Values estimated by a neural network for possibly hypothetical materials (not calculations).

We ran ML-DFT-PBEsol on a neutral O monovacancy (VO) in orthorhombic Ni4Nb2O9 in #60 (O-rich) and found that its defect formation enthalpy ΔHf is 4.51 eV. When a neutral S monovacancy (VS) in ZrHS in #129 (S-rich) is calculated with ML-r²SCAN+rVV10, the defect formation enthalpy ΔHf is 3.50 eV.